Approximate values from a learned model for real and hypothetical materials (not calculations):

| formula | functional | remark | unrelaxed work of separation [J/m2] |
|---|---|---|---|
| Mo3Ru on amorphous SiO2 | ML-r2SCAN | a learned potential made the glass | 1.6 |
| crystalline Ta₃ZrC₄ gate electrode on zirconia | ML-r2SCAN | a learned potential made the glass | 2.1 |
| crystalline Ta₃Tl gate electrode on alumina | ML-r2SCAN | a learned potential made the glass | 2.5 |
| Nb₃Y gate electrode on silica | ML-r2SCAN | a learned potential made the glass | 2.7 |
| TiSi₃ gate electrode on alumina, with 4.5 O/nm² at the interface | ML-r2SCAN | a learned potential made the glass | 2.4 |
| crystalline TaTiN2 on amorphous HfSiO4 with 4.5 O/nm² between them | ML-r2SCAN | a learned potential made the glass | 3.0 |
| crystalline Zr₃TiN₄ gate electrode on alumina | ML-r2SCAN | a learned potential made the glass | 1.6 |
| crystalline Nb₃VN₄ gate electrode on hafnium oxide | ML-r2SCAN | a learned potential made the glass | 2.0 |
| ruthenium gate electrode on silica | ML-r2SCAN | a learned potential made the glass | 0.9 |
| titanium trialuminide gate electrode on hafnium silicate | ML-r2SCAN | a learned potential made the glass | 1.2 |
| Sr₃Ti gate electrode on hafnium oxide, with 7 O/nm² at the interface | ML-r2SCAN | a learned potential made the glass | 3.0 |
| largely disordered BeHf gate electrode on hafnium oxide | ML-r2SCAN | a learned potential made the glass | 4.1 |